Estimated by a model fitted to DFT

Compound; Symmetry; System; Theory; Result
bulk 2H-WS2; -; single Nb atom replacing W and Sc on the W sublattice on neighbouring sites; ML-estimated HSE06; binding energy (positive if they attract) (Fermi level at mid-gap) -0.75 eV
zinc-blende GaAs; F-43m; Li_Ga substitution next to a Ta_Ga substitution; surrogate HSE06; binding energy for E_F pinned at the conduction band's bottom 0.31 eV
diamond cubic Si; -; interstitial chromium paired with a nitrogen interstitial; estimated HSE06; reaction energy gain for Cr_i(+1) + N_i(-1) → Cr_i–N_i(0) 1.89 eV
wurtzite GaN; -; vacancy of Ga next to interstitial Be; ML-estimated HSE06; E_B (neutral) 7.86 eV
4H-SiC; -; S on the Si site beside substitutional Lu on the C sublattice; ML-HSE06; fixed-charge binding energy for Lu_C(0) + S_Si(+1) → Lu_C–S_Si(+1) 2.78 eV
w-AlN; -; nearest-neighbor pair of a Co atom at an interstitial site and an O_N substitution; estimated HSE06; binding energy, neutral complex from neutral partners 1.6 eV
C; Fd-3m; I on C's site next to Sn on C's site; estimated HSE06; charge-neutral pair binding energy -0.03 eV
Hf0.5Zr0.5O2 in hafnia's polar orthorhombic form, with Hf and Zr in alternate (001) planes; -; lithium replacing a zirconium atom next to zinc at a hafnium site; ML-estimated HSE06; binding energy of the neutral pair 1.29 eV